{"formula": "BL TiGeTe₄", "xc": "ML-r2SCAN+rVV10", "remark": "this method failed a lab check", "interlayer separation energy [J m⁻²]": 0.352}
{"formula": "BL Sb₂Te₂O", "xc": "ML-r2SCAN+rVV10", "remark": "this method failed a lab check", "interlayer separation energy [J m⁻²]": 0.322}
{"formula": "BL HfS₅", "xc": "ML-r2SCAN+rVV10", "remark": "this method failed a lab check", "interlayer separation energy [J m⁻²]": 0.278}
{"formula": "BL Sb₂Se₃", "xc": "ML-r2SCAN+rVV10", "remark": "this method failed a lab check", "interlayer separation energy [J m⁻²]": 0.302}
{"formula": "BL Th₂CuSe₄", "xc": "ML-r2SCAN+rVV10", "remark": "this method failed a lab check", "interlayer separation energy [J m⁻²]": 0.328}
{"formula": "BL Ta₂Te₂O₇F₂", "xc": "ML-r2SCAN+rVV10", "remark": "this method failed a lab check", "interlayer separation energy [J m⁻²]": 0.580}
{"formula": "BL Sc₂Se₃", "xc": "ML-r2SCAN+rVV10", "remark": "this method failed a lab check", "interlayer separation energy [J m⁻²]": 0.291}
{"formula": "bilayer Mg3Sn2O5(OH)4", "xc": "ML-r2SCAN+rVV10", "remark": "this method failed a lab check", "interlayer separation energy [J m⁻²]": 0.480}
{"formula": "BL TaOsSe₄", "xc": "ML-r2SCAN+rVV10", "remark": "this method failed a lab check", "interlayer separation energy [J m⁻²]": 0.356}
{"formula": "bilayer NbTe2I2", "xc": "ML-r2SCAN+rVV10", "remark": "this method failed a lab check", "interlayer separation energy [J m⁻²]": 0.238}
{"formula": "BL MnTe₂Cl₂", "xc": "ML-r2SCAN+rVV10", "remark": "this method failed a lab check", "interlayer separation energy [J m⁻²]": 0.260}
{"formula": "BL Nb₂SeS₂", "xc": "ML-r2SCAN+rVV10", "remark": "this method failed a lab check", "interlayer separation energy [J m⁻²]": 0.379}
{"formula": "BL InSb₂S₄Cl", "xc": "ML-r2SCAN+rVV10", "remark": "this method failed a lab check", "interlayer separation energy [J m⁻²]": 0.412}
{"formula": "BL NiS₃", "xc": "ML-r2SCAN+rVV10", "remark": "this method failed a lab check", "interlayer separation energy [J m⁻²]": 0.402}
{"formula": "bilayer SiP", "xc": "ML-r2SCAN+rVV10", "remark": "this method failed a lab check", "interlayer separation energy [J m⁻²]": 0.255}
{"formula": "two-layer Mg₃Ge₂O₅(OH)₄ (bulk space group 185)", "xc": "ML-r2SCAN+rVV10", "remark": "this method failed a lab check", "interlayer separation energy [J m⁻²]": 0.348}